# Properties predicted by machine learning for real and hypothetical materials (not calculations)

crystal; space group; functional; states at Fermi level [per eV per atom]
Y16Nb7Ge8 (yttrium niobium germanide); P4/mmm; ML-DFT-r2SCAN; 0.599
Rb4GaHg3F12 (rubidium gallium mercury fluoride); Im-3m; ML-DFT-r2SCAN; 0.138
Ca4La2Ta2TiRu5; P4mm; ML-DFT-r2SCAN; 0.530
Ta4Rh7Au9; P4/mmm; ML-DFT-r2SCAN; 0.410